ML-r2SCAN gives Y3AlTe6 (Cmc21) (temperature: 300) a lattice contribution to the thermal conductivity at 300 K (directional average, single isotope per element, r2SCAN + BTE) of 1.54 W m⁻¹ K⁻¹.
ML-r2SCAN gives Mg2GeS4 (Ama2, No. 40) (temperature: 300 K) an isotopically pure lattice thermal conductivity of 4.1 W m⁻¹ K⁻¹.